## Sc(0001) on ZrO2(−111) (baddeleyite structure)
ML-r2SCAN+rVV10 with HSE06 band edges results
n-type SBH: 0.86 eV

## β-Sc₁.₇₅In₀.₂₅O₃/β-Ga₀.₇₅Al₁.₂₅O₃ heterostructure, pseudomorphic on β-Al₀.₇₅Ga₁.₂₅O₃(2̄01)
an ML model of a dielectric-dependent hybrid + spin-orbit coupling results
remark: this method failed a lab check
valence band discontinuity ΔEv (positive if higher in β-In₀.₂₅Sc₁.₇₅O₃): 0.49 eV